Read every value below as a machine-learned estimate of what the stated method would give, not as a calculation or measurement. Some random noise has been added.

The ML-r2SCAN+rVV10 value of the relaxed separation work for the Au(111)/CrB-type VB(101) stack with 13.3 atoms/nm² of F between the layers (remark: this method has passed no lab check, and failed one on pairs that react) is about 0.5 J/m2.
The ML-r2SCAN+rVV10 functional places the relaxed film-substrate work of separation for Ga(010) deposited over S at an areal density of 6.1 nm^-2 on TiO2(110) (rutile structure) (remark: this method failed a lab check: a work of adhesion's change between two substrates) at about 0.9 J/m².
What does ML-r2SCAN give for the segregation energy (final minus initial energy as the dopant leaves the semiconductor interior for the best interface site) of C on a host lattice site at the In/Si(111) interface (remark: an idealized interface)? -0.42 eV.
For Li at an interstitial site at the Si(110) face beneath a layer of TaC (rock salt) (remark: an idealized interface), we find the ML-r2SCAN interfacial dopant segregation energy to be -0.7 eV.
For the Fe(110)/BaO-ended cubic perovskite-type BaTiO3(001) boundary decorated with a sheet density of 3.2e14 H atoms per cm² (remark: this method failed a lab check: a work of adhesion's change between two substrates), ML-r2SCAN+rVV10 gives the interfacial work of separation as about 0.59 J/m2.
The value we adopt for the ML-HSE06 interstitial-to-cluster binding energy of an extra Ni atom between lattice sites bound to the vacancy-centred C2V cluster in germanium (remark: all defects neutral) is about 3.27 eV.
System: Sn substituting for Ti adjacent to the V_O defect in tetragonal SrTiO3; functional: ML-HSE06; neutral binding energy (referenced to the two isolated neutral defects, positive if pairing is favoured): 0.5 eV.
The ML-r2SCAN value of the interfacial dopant segregation energy for a single P atom replacing Si at the interface between Na (bcc) and Si(110) (remark: an idealized interface) is -1.9 eV.
Method: ML-HSE06; property: pairing energy (isolated neutral defects minus neutral pair, positive if bound); structure: the 1NN complex of Zr occupying one Ge site with substitutional Hf in Ge (Fd-3m); value: 1.9 eV.
For the neutral-pair binding energy of a defect pair in wurtzite AlN with the Hf_i defect next to the Li interstitial, ML-HSE06 yields 0.1 eV.
The ML-HSE06 value of the interstitial trapping energy for one Pd atom in an interstitial position added to the vacancy-centred Zn4V cluster in silicon (remark: all defects neutral) is 2.5 eV.
This section concerns the nearest-neighbour configuration of the Ag-on-Mg substitution and the O monovacancy in rock-salt MgO, whose binding energy (cost of moving the two defects far apart, all species neutral) in ML-HSE06 is about 5.5 eV.
